{"formula": "ordered Ti0.25Zr0.75C", "sg": "Pm-3m", "xc": "ML-PBEsol + SOC", "phonon-limited resistivity at 300 K [μΩ cm]": 19.0}